Machine-learning estimates, not calculations

{"compound": "4H-SiC", "system": "arsenic–sodium defect pair (As_Si–Na_i)", "method": "ML-estimated HSE06", "remark": "shallow levels aren't counted", "ε(+2/0) − Ev [eV]": 2.74}